Estimates for ideal, clean interfaces

crystal & functional & remark & work of separation [J/m²] \\
\hline
niobium ditelluride (20$\bar{1}$) [C2/m] on an yttrium hexaboride (111) [Pm$\bar{3}$m] substrate & surrogate r2SCAN+rVV10 & - & 0.58 \\
indium(001) [I4/mmm] on a Ca$_4$As$_2$O(001) [I4/mmm] substrate & surrogate r2SCAN+rVV10 & this method failed a lab check: work of separation & 0.82 \\
dirhodium phosphide (100) [Fm$\bar{3}$m] on an iron(110) [Im$\bar{3}$m] substrate & surrogate r2SCAN+rVV10 & - & 4.91 \\
R-3c Ga2O3(10-11) on R-3m RbYS2(0001) & surrogate r2SCAN+rVV10 & - & 0.47 \\